an ML model of the study of adsorption in HSE06 (starting from r²SCAN's structures) gives a (0 1 0)-oriented surface of Ti4AgZr in #65 an adsorption energy of CO by HSE06 of -3.69 eV.
ML-r²SCAN gives a (0001)-oriented surface of CoGe in #191 an adsorption energy of O by r2SCAN of -0.41 eV.
ML-RPBE gives a (1 1 0)-oriented surface of Ta4MoSe4 in #87 an adsorption energy of H by RPBE of 0.10 eV.
an ML model of the study of adsorption in HSE06+D4 (starting from r²SCAN's structures) predicts that a (0 0 1)-oriented surface of CaIr2Be2 in #70 has an adsorption energy of H by HSE06+D4 of -0.96 eV.